Values estimated by a neural network for possibly hypothetical materials (not simulated directly).

## TiNb4S4 (P-1), neutral Nb vacancy defect (VNb), niobium-rich environment
ML-r²SCAN results
formation energy E_f: 1.43 eV

## AgZn2InTe4 (I-42m), H interstitial defect (H_i)
an ML model of the study of a defect (r2SCAN, against HSE06's band edges) results
remark: further charges may be stable
formation energy of the defect with the Fermi level at mid-gap, under growth conditions that favour it: 1.90 eV

## amorphous Ge-doped SiO2 (7 cation % Ge)
ML-r2SCAN+rVV10 results
remark: a learned potential made the glass
density ρ: 2.31 g/cm^3

## RaTm2BeO5 (Pnma)
ML-r²SCAN results
high-frequency relative permittivity: 4.04